Estimated by a model fitted to DFT

ML-HSE06 hybrid DFT gives a N atom occupying an O lattice site neighboring a Cu atom occupying a Hf lattice site in m-HfO₂ (remark: shallow levels aren't counted) an ε(+4/+3) − Ev of 0.91 eV.